Values estimated by a neural network for possibly hypothetical materials (not calculations):

ML-PBE0, of the electrons alone, at long wavelengths gives ordered Sr$_{2}$Zr$_{0.75}$Ti$_{0.25}$SiO$_{6}$ (Pm$\bar{3}$m) a birefringence of 0.000. ML-DFT-r2SCAN predicts that Ga$_{3}$Ag (P4/mmm) has a figure of merit ρλ along the optimal transport axis of 7.3 ×10⁻¹⁶ Ω m². ML-DFT-HSE06 predicts that AsMoO$_{4}$ (P4/nbm) has a birefringence of 0.165. ML-DFT-r2SCAN predicts that TiSn(IrO$_{3}$)$_{2}$ (R$\bar{3}$) has an effective hole mass along the crystallographic c axis of 1.74 m₀. ML-DFT-r2SCAN gives Ba(PF$_{6}$)$_{2}$ (I$\bar{4}$2d) a m$_{h}$* (DOS) of 27.0 m₀. ML-r2SCAN + spin-orbit coupling predicts that Ca$_{4}$Eu$_{8}$As$_{3}$Cl$_{15}$ (P$\bar{3}$) has a spin-splitting coefficient α$_{CB}$ of 0.0000 eV Å. ML-DFT-r2SCAN gives BaRhGe (Pnma) a longitudinal sound velocity v$_{L}$ of 3.15 km s⁻¹. ML-DFT-r2SCAN gives YAgSeS (P21) (at 300 K) a κ$_{ph}$ with boundary scattering for 100 nm grains of 0.99 W/m·K. ML-DFT-r2SCAN gives RbGdMo$_{2}$O$_{8}$ (C2/m) a θ$_{CW}$ of -4 K. ML-DFT-r2SCAN gives Ni$_{2}$BiVO$_{6}$ (Cmc2$_{1}$) a lattice vibrational free energy at 600 K of -57 meV/atom. ML-r2SCAN+rVV10 gives a-W$_{0.64}$Si$_{0.2}$Al$_{0.1}$Zr$_{0.06}$O$_{2.59}$ (remark: a learned potential made the glass) an average bond length d$_{avg}$ of 1.814 Å. ML-DFT-r2SCAN gives CoMgAu$_{2}$ (P4mm) a hyperbolic window width of 0.000 eV. ML-r2SCAN shifted to the HSE06 gap predicts that orthorhombic Ca2NbWN5 (Cmc21) has an optical birefringence at 589 nm of 0.34. ML-DFT-PBEsol gives Nb$_{2}$S$_{3}$ (R$\bar{3}$c) a density of 5.33 g/cm3. ML-DFT-r2SCAN predicts that TiZn7Ni9O23 (Cmmm) has a θ$_{CW}$ of 107 K. ML-DFT-r2SCAN gives ScHfCoNiAs$_{2}$ (R3m) a predicted minimum vertical gap between the valence and conduction bands of 1.29 eV. ML-r2SCAN shifted to the HSE06 gap predicts that Ag$_{3}$Sc$_{2}$(PO$_{4}$)$_{3}$ (C2/c) has an optical birefringence at 589 nm of 0.029. ML-r2SCAN+rVV10 predicts that Sr7As4H2 (P212121) (at 300 K) has an off-diagonal contribution to lattice thermal conductivity in percent of 16.3. ML-r2SCAN+rVV10 with HSE06 band edges predicts that Fm-3m NaCl(100) on P63mc BeO(11-20), fit 2 has a CBO (NaCl relative to BeO) of -2.60 eV. ML-r2SCAN+U shifted to the HSE06 gap gives FeNb(P2O7)2 (P1) an ideal solar cell efficiency for a 0.5 μm thick absorber with direct absorption only of 0.0 %. ML-r2SCAN+rVV10 gives Ba5VAs5 (C2/m) an elastic modulus c$_{13}$ of 22 GPa. ML-DFT-r2SCAN predicts that C$_{3}$H$_{9}$NOSi (P2$_{1}$/c) has an IR intensity of the most intense mode of 465 km/mol. ML-DFT-r2SCAN predicts that TaNb$_{2}$Ge$_{2}$Ir$_{5}$ (P4/mmm) has an average volume per atom of 15.4 Å³ per atom. ML-DFT-r2SCAN gives BaYTi$_{14}$Al$_{2}$Zn$_{2}$Sn$_{2}$ (P6$_{3}$/mmc) an absorption cross section per particle volume (C$_{abs}$/V) for a small sphere immersed in water, 400 to 700 nm of 15.8 μm²/μm³.